Machine-learning estimates for materials that may not exist

Q: What does ML-r2SCAN+rVV10 give for Sb2O3 [R-3m, No. 166]?
A: The shear modulus μ is 19.0 GPa.

Q: What does ML-r2SCAN+rVV10 give for Hf4Be2MgUTe2 [Pmm2, No. 25]?
A: The shear modulus μ is 58 GPa.

Q: What does ML-DFT (r2SCAN) give for zirconium titanium manganese silicide (Zr4Ti7MnSi10) [Pbam, No. 55]?
A: The shear modulus μ is 107 GPa.

Task: estimate the ML-r2SCAN+rVV10 result for CuAg9Te6S5 [Pm, No. 6].
Answer: shear modulus μ 11.2 GPa

Q: What does ML-r2SCAN+rVV10 give for lanthanum beryllium telluride (La2BeTe4) [Pnma, No. 62]?
A: The shear modulus μ is 16.0 GPa.

Q: What does ML-r2SCAN+rVV10 give for MnGeTe4 [P2/m]?
A: The shear modulus μ is 13.7 GPa.

Q: What does ML-r2SCAN+rVV10 give for Tl3PRhS6 [P213]?
A: The shear modulus μ is 10.9 GPa.

Q: What does ML-DFT (r2SCAN) give for Sr3O2Te [P-3m1]?
A: The shear modulus μ is 35.3 GPa.

Q: What does ML-DFT (r2SCAN) give for intermetallic Ca5Sc [P4/mmm, No. 123]?
A: The shear modulus μ is 11.1 GPa.

Task: estimate the ML-DFT (r2SCAN) result for VRh2 [Pnma].
Answer: shear modulus μ 95 GPa

Task: estimate the ML-r2SCAN+rVV10 result for Zr2Sc3Mn4Ga4C6 [Imm2].
Answer: shear modulus μ 94 GPa

Q: What does ML-r2SCAN+rVV10 give for intermetallic Au2SrPb2Sn4 [C222, No. 21]?
A: The shear modulus μ is 14.8 GPa.

Task: estimate the ML-DFT (r2SCAN) result for titanium niobium carbide (Ti4NbC4) [I4/m, No. 87].
Answer: shear modulus μ 154 GPa

Q: What does ML-DFT (r2SCAN) give for intermetallic Ba4Zr2MnNi [P-31m, No. 162]?
A: The shear modulus μ is 7.6 GPa.

Q: What does ML-r2SCAN+U give for NiSbO4 [I41md, No. 109]?
A: The shear modulus μ is 89 GPa.

Task: estimate the ML-DFT (r2SCAN) result for intermetallic ScAl4Fe3Ru8 [I4/mmm, No. 139].
Answer: shear modulus μ 115 GPa